Machine-learning estimates, not calculations

[ML-estimated r2SCAN+rVV10] Fddd TiGe2(010) on P63/mmc V2AlC(0001): work of separation = 4.19 J/m²
[ML-estimated r2SCAN+rVV10] P-6m2 MoC(11-20) on I41md NbAs(001): work of separation = 4.62 J/m²
[ML-estimated r2SCAN+rVV10] monoclinic Sc₂Si₂O₇(010) deposited on cubic CdTe(110): work of separation = 0.56 J/m²
[ML-estimated r2SCAN+rVV10] Fm-3m ScSe(100) on P63mc GaN(11-20) (remark: this method failed a lab check: work of separation): work of separation = 1.98 J/m²